Task: estimate the ML-r²SCAN result for Na3YSi2O7 in P63.
Answer: B0 77 GPa